# ML-estimated C11 of Cl3NiTl: 42 GPa
Near room temperature, the ML-estimated C11 of RbVCl6 is 19 GPa.
Product: Al2Mg3O12Zr3
ML-estimated elastic constant C11: 220 gigapascals